# Properties predicted by machine learning for known or invented materials (not simulated directly)

We ran ML-DFT-r2SCAN on the (100) facet of tetragonal Sc$_3$TaCr$_4$ (space group I4/mmm, tetragonal) and found that its γ$_{surf}$ is 1.5 J/m^2. When ErBeB2PS5 (space group Pnma) is calculated with ML-DFT-r2SCAN, the shear modulus is 36 GPa. We ran ML-r2SCAN+rVV10 with HSE06 band edges on I41/amd YSi2(101) on P-3m1 SrMg2N2(0001) (remark: this method failed a lab check) and found that its electron Schottky barrier is 1.2 eV. We ran ML-r2SCAN+rVV10 on rhombohedral Y$_6$Zr$_3$SnGe$_2$Te$_{18}$ (space group R-3m, rhombohedral) and found that its shear modulus is 16 GPa. When SbP2O7 (space group P21/c) is calculated with ML-DFT-r2SCAN (remark: without LO-TO splitting), the highest-frequency Γ mode without LO–TO splitting is 1285 cm⁻¹. When the (101) surface of Ac2TiO5 (space group Pnma) is calculated with ML-DFT-r2SCAN, the γ$_{surf}$ is 0.8 J/m^2. When a single copper impurity atom in hexagonal close-packed molybdenum is calculated with ML-DFT-r2SCAN, the E$_{sol}$ relative to the pure solute element is 0.9 eV. When AgZn2InSe4 (space group I-42m) is calculated with ML-DFT-r2SCAN, the average electron effective mass is 0.10 m_0.